Estimates from a network trained on simulations for real and hypothetical materials:

When Ta$_{0.6}$Sm$_{0.4}$O$_{2.1}$/4H-SiC is calculated with ML-r²SCAN with hybrid band edges (remark: a learned potential made the glass; this method failed a lab check; 4f levels left out), the conduction band offset (CBO, barrier for electrons) is 0.31 eV.

When Ga$_{0.6}$Er$_{0.4}$O$_{1.5}$/4H-SiC is calculated with ML-r²SCAN with hybrid band edges (remark: a learned potential made the glass; this method failed a lab check; 4f levels left out), the conduction band offset (CBO, barrier for electrons) is -0.42 eV.

When amorphous Ga2Sn2S7 on monolayer WSe2 is calculated with ML-r²SCAN with hybrid band edges (remark: a learned potential made the glass; this method failed a lab check), the conduction band offset (CBO, barrier for electrons) is 0.15 eV.

We ran ML-r²SCAN with hybrid band edges on Y$_{0.5}$Ta$_{0.5}$O$_{1.45}$N$_{0.36}$/InAs (remark: a learned potential made the glass; this method failed a lab check) and found that its conduction band offset (CBO, barrier for electrons) is 2.64 eV.